## Hf2ZrIr4Sb4 (I-42m)
ML-r2SCAN results
size of hydrostatic d: 0.00 pC/N

## GaTaSi (P-62m)
ML-r2SCAN results
density: 9.9 g/cm³

## YF4 (C2221)
ML-r²SCAN+rVV10 results
electron density of states mass: 16.4 m_e

## Sr2GaSbP (P21/m)
ML-r²SCAN+rVV10 results
cohesive energy with spin-orbit coupling: 3.61 eV/atom

## Ba2Ca2Sb2S (I4/mmm)
ML-r²SCAN+rVV10 results
bulk over shear modulus: 1.57

## Im-3m Cr(110) on P63mc AlN(11-20), fit 2
ML-r²SCAN+rVV10 with HSE06 band edges results
remark: this method failed a lab check
hole barrier: 3.25 eV

## CsPaB2O6 (Pmn21), at 300 K
ML-r2SCAN results
lattice thermal diffusivity: 0.68 mm²/s

## InSBr (F-43m)
ML-r2SCAN results
electron density of states mass: 0.27 m_e

## Sr4Ta15ReO28 (Pmm2)
ML-r2SCAN results
density: 10.1 g/cm³

## Y2SiO4Se (Pbcm), calculated at 300 K
ML-r2SCAN results
lattice thermal conductivity in 100 nm grains: 2.57 W/(m K)

## Zr4Ti2Sb3 (P3121)
ML-r2SCAN results
Debye temperature: 317 K

## K2TiO3 (Cmce)
ML-r2SCAN results
isochoric specific heat at 298 K: 0.699 J/(g K)